Estimates, from a fitted model

Note that the room-temperature ML-estimated optical refractive index of SrBeF4 is 1.37. Note that the room-temperature ML-estimated optical refractive index of Ba0.872Ca0.983Sr0.147C2O5.8S0.2 is 1.69. Note that the room-temperature ML-estimated optical refractive index of LiGdF4 (lithium gadolinium tetrafluoride) is 1.48.